Machine-learning estimates for possibly hypothetical materials (not first-principles results):

Al3In2Ga2Fe3Se4 (space group R-3m); ML-r²SCAN; formation energy from the elements: -0.36 eV/atom
Nb3Bi (space group Pm-3n); ML-r²SCAN; bulk modulus K: 170 GPa